# A fitted model's guesses for materials that may not exist (not first-principles results)

According to ML-r2SCAN, orthorhombic WReCo$_{2}$(111) (space group #25) has a work function φ of 4.89 eV.

According to ML-r2SCAN+rVV10, tetragonal Rb$_{4}$TeS(001) (space group #123) has an ionisation energy of 3.16 eV.

According to ML-r2SCAN, orthorhombic CaCuScTeS$_{2}$ (space group #63) has a hole eff. mass of 0.46 mₑ.

At the ML-r2SCAN level, rhombohedral UMo$_{6}$Se$_{8}$(11$\bar{2}$0) (space group #148) shows a CO adsorption energy using the regularized-restored SCAN (r²SCAN) functional of -1.22 eV.

At the ML-r2SCAN level, tetragonal TaFeRuSi$_{2}$ (space group #119) shows a plasma energy ħω_p of 3.39 eV.

According to ML-r2SCAN+rVV10, a-Al$_{42}$As$_{13}$Te$_{45}$ (remark: a learned potential made the glass) has a formation energy E$_{f}$ of -0.35 eV/atom.

At the ML-r2SCAN level, triclinic NaCaAs (space group #2) (remark: without LO-TO splitting) shows a highest-frequency Γ mode without LO–TO splitting of 235 1/cm.

At the ML-r2SCAN+rVV10 level, monoclinic In$_{4}$Te$_{7}$Se$_{3}$(100) (space group #10) shows an ionisation energy of 5.49 eV.

According to ML-r2SCAN+rVV10, orthorhombic Y$_{7}$Sc$_{3}$GeTe$_{4}$ (space group #58) has a plasma energy ħω_p of 1.68 eV.

According to ML-r2SCAN+rVV10, a ZnTe(110) [F$\bar{4}$3m]/Zr$_{5}$Al$_{3}$C(10$\bar{1}$1) [P6$_{3}$/mcm] stack (remark: this method failed a lab check) has a work of separation of 1.74 J/m^2.

According to ML-r2SCAN, orthorhombic lead tungsten oxide (space group #57) (absolute temperature 300 K) has a k$_{L}$ (no isotope scattering) of 1.38 W/m·K.

At the ML-r2SCAN level, the (110) surface of La2MgZrO6 (space group Pna21) (from the bulk band edges) shows an ionisation energy of 5.27 eV.

According to ML-r2SCAN, monoclinic Li$_{2}$In$_{2}$GeS$_{6}$ (space group #9) has a predicted energy band gap of 2.56 eV.

According to ML-r2SCAN, largely disordered Cu$_{3}$W/a-ZrO$_{2}$ (remark: a learned potential made the glass) has a W$_{sep}$ (unrelaxed) of 2.03 J/m^2.

According to ML-r2SCAN, hexagonal CsHf$_{6}$O$_{2}$N$_{7}$(10$\bar{1}$0) (space group #190) has a surface energy of 1.35 J/m^2.

According to ML-r2SCAN+rVV10, a-Hf$_{0.72}$W$_{0.28}$O$_{1.047}$N$_{0.822}$ (remark: a learned potential made the glass) has a formation energy E$_{f}$ of -2.41 eV/atom.

According to ML-r2SCAN+rVV10, Pnma Ni2Si(101) on I4/mmm K2HgO2(101) (remark: this method failed a lab check) has a work of separation of 1.13 J/m^2.

According to ML-r2SCAN, Rb2Hg3SiP4 (space group C222) has an electron effective mass of 0.213 mₑ.

At the ML-r2SCAN level, amorphous 36.1Nb$_{2}$O$_{5}$·63.9ZrO$_{2}$ (remark: a learned potential made the glass) shows an ε$_{s}$ of 23.4.

At the ML-r2SCAN+rVV10 on a learned potential's paths level, $\mathrm{V_{Y}}$ migration in rhombohedral Tl$_{2}$YInCl$_{6}$ (space group #146) (ion charge: 1, path: the easiest) shows a migration energy barrier of 1.50 eV.

At the ML-r2SCAN level, tetragonal Fe$_{2}$H$_{2}$Pd$_{7}$Au$_{8}$ (space group #129) shows a compression modulus of 166 GPa.

At the ML-r2SCAN level, orthorhombic Ca$_{2}$Cu$_{3}$Ga$_{2}$(041) (space group #63) shows a work function φ of 3.03 eV.

According to ML-PBEsol, cubic Mo$_{3}$RhN(110) (space group #221) has a work function φ of 4.05 eV.

At the ML-r2SCAN level, orthorhombic Bi$_{6}$VO$_{4}$(AsO$_{4}$)$_{5}$ (space group #38) shows a predicted energy band gap of 2.84 eV.